These calculated values have been blurred a little, so none is exact

Al on Zr's site next to Sc on Hf's site in HfZrO4 in Pc (an ordered alloy) was studied in approximate hybrid DFT (HSE06) (remark: the host may rearrange around Al_Zr–Sc_Hf(0); Al_Zr–Sc_Hf can rearrange into a lower defect), where its transition level above valence band (0/-2) equals 1.95 eV.
The Li(Zn)–W(In) pair in IGZO (InGaZnO4) in No. 10 (alloy in an ordered configuration) was studied in approximate hybrid DFT (HSE06), where its transition level above valence band (+1/0) equals 3.04 eV.
Within approximate hybrid DFT (HSE06), the Hf(Si)–Cu(i) pair in α-quartz silica in No. 154 (remark: the host may rearrange around Hf_Si–Cu_i(-1)) is found to have a transition level above valence band (+1/-1) of 5.31 eV.
The S(N)–Ti(Al) pair in w-aluminum nitride was studied in approximate hybrid DFT (HSE06), where its transition level above valence band (+1/0) equals 3.38 eV.
Ga on Al's site next to interstitial H in alpha-Al2O3 in R-3c was studied in approximate hybrid DFT (HSE06) (remark: some electrons of Ga_Al–H_i(-2) may be the host's own; Ga_Al–H_i(-3) has rearranged away from the named sites; some electrons of Ga_Al–H_i(-3) may be the host's own), where its transition level above valence band (-2/-3) equals 7.97 eV.
S on O's site next to Zn on Ga's site in beta-Ga2O3 in C2/m was studied in approximate hybrid DFT (HSE06), where its transition level above valence band (+3/+1) equals 1.89 eV.
Within approximate hybrid DFT (HSE06), Cl on O's site next to Hf on Zr's site in monoclinic ZrO2 in P21/c (remark: Cl_O–Hf_Zr(+3) has rearranged away from the named sites; the host may rearrange around Cl_O–Hf_Zr(+3)) is found to have a transition level above valence band (+3/+1) of 1.33 eV.
Within approximate hybrid DFT (HSE06), the La(Hf)–Sc(Hf) pair in m-hafnium oxide (remark: the host may rearrange around La_Hf–Sc_Hf(+1); a lower state of La_Hf–Sc_Hf(+1) may be missing; the host may rearrange around La_Hf–Sc_Hf(0)) is found to have a transition level above valence band (+1/0) of 0.64 eV.
The V(Si)–H(i) pair in 4H-silicon carbide in No. 186 was studied in approximate hybrid DFT (HSE06) (remark: v_Si–H_i(+1) can rearrange into a lower defect; v_Si–H_i can rearrange into a lower defect; at or just beyond a band edge in HSE06), where its transition level above valence band (+1/0) equals -0.29 eV.
Within approximate hybrid DFT (HSE06), the V(P)–H(i) pair in zinc-blende gallium phosphide (remark: v_P–H_i can rearrange into a lower defect) is found to have a transition level above valence band (0/-1) of 1.45 eV.
The Zn(Ga)–V(Sb) pair in zinc-blende gallium antimonide in No. 216 was studied in approximate hybrid DFT (HSE06) (remark: the host may rearrange around Zn_Ga–v_Sb(-2)), where its transition level above valence band (0/-2) equals 0.09 eV.